# A fitted model's guesses for known or invented materials

[ML-r2SCAN meta-GGA] Bi4Au6CN2O8 (C2/c): F_vib(200 K) = 32 meV/atom